Estimated by a model fitted to DFT

ML-predicted r²SCAN+rVV10 predicts that Hf(0001) deposited on rock salt-structured TiN(110) (remark: this method has passed no lab check, and failed one on pairs that react) has a work of separation (WoS) of 4.1 J/m^2.
ML-predicted r²SCAN+rVV10 gives cubic V(100) on top of hexagonal Mg(10-10) a work of interfacial separation of 2.3 J/m^2.
ML-predicted r²SCAN+rVV10 predicts that tetragonal NbPd3(101) on top of hexagonal Ru(10-10) has a work of interfacial separation of 5.9 J/m^2.
ML-predicted r²SCAN+rVV10 predicts that cubic LaSn3(111) on top of GaSe(0001) (P63/mmc) (remark: this method failed a lab check: work of separation) has a work of interfacial separation of 0.4 J/m^2.
ML-predicted r²SCAN+rVV10 gives cubic Al(111) on top of orthorhombic SiS2(100) (remark: this method failed a lab check: work of separation) a work of interfacial separation of 0.2 J/m^2.
ML-predicted r²SCAN+rVV10 gives rhombohedral Bi2Te3(0001) on top of cubic RbI(100) a work of interfacial separation of 0.2 J/m^2.
ML-predicted r²SCAN+rVV10 predicts that R3m KBrO3(11-20) on P4/nmm BiOF(001) has a work of interfacial separation of 0.4 J/m^2.
ML-predicted r²SCAN+rVV10 predicts that trigonal SrMg2As2(10-11) on top of cubic SrS(100) has a work of interfacial separation of 0.9 J/m^2.
ML-predicted r²SCAN+rVV10 gives hexagonal Pd2Ge(10-10) on top of orthorhombic Cu2GeTe3(121) a work of interfacial separation of 1.6 J/m^2.
ML-predicted r²SCAN+rVV10 predicts that cubic Cu(110) on top of cubic Po(100) has a work of interfacial separation of 1.6 J/m^2.
ML-predicted r²SCAN+rVV10 gives hexagonal YSi2(10-10) on top of hexagonal ZnS(10-10) [4H polytype] (remark: this method failed a lab check: work of separation) a work of interfacial separation of 0.7 J/m^2.
ML-predicted r²SCAN+rVV10 gives cubic LuIr2(100) on top of tetragonal IrO2(100) a work of interfacial separation of 4.5 J/m^2.
ML-predicted r²SCAN+rVV10 gives cubic SrO(100) on top of cubic GeTe(100) a work of interfacial separation of 0.6 J/m^2.
ML-predicted r²SCAN+rVV10 gives cubic SrHg(100) on top of orthorhombic Ir2Si(001) a work of interfacial separation of 2.8 J/m^2.
ML-predicted r²SCAN+rVV10 gives Fm-3m Ag(110) on Fm-3m Co(110) a work of interfacial separation of 2.4 J/m^2.
ML-predicted r²SCAN+rVV10 predicts that orthorhombic SrCaGe(100) on top of cubic AlSb(111)B has a work of interfacial separation of 1.4 J/m^2.
ML-predicted r²SCAN+rVV10 gives hexagonal Hf5Al3N(10-10) on top of cubic ZrMo2(100) a work of interfacial separation of 3.9 J/m^2.
ML-predicted r²SCAN+rVV10 predicts that hexagonal AuSn(10-11) on top of hexagonal TaB2(10-12) has a work of interfacial separation of 2.7 J/m^2.
ML-predicted r²SCAN+rVV10 predicts that Pnma Nb2C(201) on P4/mmm SrNb4O6(001) has a work of interfacial separation of 2.5 J/m^2.
ML-predicted r²SCAN+rVV10 gives hexagonal Tl(0001) on top of orthorhombic MoGe2(001) a work of interfacial separation of 1.8 J/m^2.
ML-predicted r²SCAN+rVV10 predicts that TaN(11-20) (P-62m) on top of cubic BaZrO3(100) (remark: this method failed a lab check: work of separation) has a work of interfacial separation of 1.6 J/m^2.
ML-predicted r²SCAN+rVV10 predicts that I4/mmm MoSi2(110) on Pnma Pt2Ge3(100) has a work of interfacial separation of 3.1 J/m^2.
ML-predicted r²SCAN+rVV10 gives cubic RuSe2(100) on top of orthorhombic RuP2(101) a work of interfacial separation of 2.6 J/m^2.
ML-predicted r²SCAN+rVV10 predicts that cubic ZrRu(111) on top of W(111) (Pm-3n) has a work of interfacial separation of 5.4 J/m^2.
ML-predicted r²SCAN+rVV10 predicts that orthorhombic Sb2Se3(100) on top of tetragonal InGaAs2(112) [zincblende (110)] has a work of interfacial separation of 0.4 J/m^2.
ML-predicted r²SCAN+rVV10 gives rhombohedral PtCoO2(0001) on top of cubic PrMg2(111) a work of interfacial separation of 5.3 J/m^2.
ML-predicted r²SCAN+rVV10 gives tetragonal Hf5Te4(110) on top of tetragonal CaMoO4(001) (remark: this method failed a lab check: work of separation) a work of interfacial separation of 1 J/m^2.
ML-predicted r²SCAN+rVV10 predicts that hexagonal YbSi2(11-20) on top of rhombohedral TlBiS2(0001) (remark: this method failed a lab check: work of separation) has a work of interfacial separation of 0.6 J/m^2.
ML-predicted r²SCAN+rVV10 predicts that Fm-3m Al(100) on I-42m Ag2ZnSnS4(001) (remark: this method failed a lab check: work of separation) has a work of interfacial separation of 1 J/m^2.
ML-predicted r²SCAN+rVV10 gives orthorhombic FeSe2(010) on top of rhombohedral Sb2TeSe2(0001) a work of interfacial separation of 0.3 J/m^2.
ML-predicted r²SCAN+rVV10 predicts that orthorhombic LaScO3(100) on top of cubic CsPbCl3(110) has a work of interfacial separation of 0.7 J/m^2.
ML-predicted r²SCAN+rVV10 gives orthorhombic Ag3Sn(001) on top of monoclinic MgWO4(010) (remark: this method failed a lab check: work of separation) a work of interfacial separation of 0.4 J/m^2.